Ir2MnSn in Fm-3m by ML-r2SCAN -> estimated bandgap energy 0.00 eV
SrZnS2 in Pmn21 by ML-r2SCAN -> static dielectric constant 11.7
La37.3Zr5.1O40.3N17.3 glass by ML-r2SCAN (remark: a learned potential made the glass) -> zero-frequency dielectric constant 27.9
Y2N in Fd-3m, (100)-oriented surface by ML-r2SCAN -> work function φ 2.74 eV
Zr2IrAu2Co in Amm2 by ML-LDA -> compression modulus 202 GPa
InSbO2 in P63/mmc by ML-r2SCAN -> plasma energy ħω_p 5.98 eV
Sr4TaIrO8 in Cmmm, (010)-oriented surface by ML-r2SCAN -> ionization energy 2.17 eV
La3Bi5O8I8 in P4mm by ML-r2SCAN -> high-frequency dielectric constant 6.23
RbIrAs2Se6 in C2/m by ML-HSE06 -> estimated bandgap energy 1.17 eV
Ti22.5Nb4.2Si3.3Ge2.6O67.4 glass by ML-r2SCAN with HSE06's shift (remark: a learned potential made the glass; this method failed a lab check) -> estimated E_g (Tauc) 4.13 eV
amorphous Sb27Se55S18 by ML-r2SCAN+rVV10 (remark: a learned potential made the glass) -> mass density ρ_m 4.65 g cm⁻³
Al19.3La11.9Si4.6Ti2.7O61.5 glass by an ML model of a learned potential -> ρ_mass 4.13 g cm⁻³
Na5Ca5As2P3Se8S12 in P-1, (010) surface by ML-r2SCAN+rVV10 -> surface energy per unit area 0.37 J/m2
fluorite-structured BaF2(110) with an Au(001) overlayer by ML-r2SCAN+rVV10 (remark: this method failed a lab check) -> ideal work of separation 0.40 J/m2
C9H9BrNaO7PS in P-1 by ML-r2SCAN+rVV10 -> E_form -0.67 eV/atom
CdGaON in Pca21, C on N's site by ML-r2SCAN with HSE06 band edges (remark: further charges may be stable) -> charge-state transition level (+/0) referenced to the VBM 0.66 eV